# A fitted model's guesses (not simulated directly)

Crystal & Symmetry & Functional & Remark & Result \\
\hline
Sn$_6$Mn$_6$Dy & #191 & ML-r2SCAN & 4f levels left out & predicted E$_g$^SOC 0.0 eV \\
CrCoCuF$_6$ & #163 & ML-r2SCAN+U & - & Θ$_{CW}$ 14 K \\